Task: estimate the ML-r2SCAN meta-GGA result for Y3CuGeSe7 [P63, no. 173].
Answer: mean electron effective mass 0.5 electron masses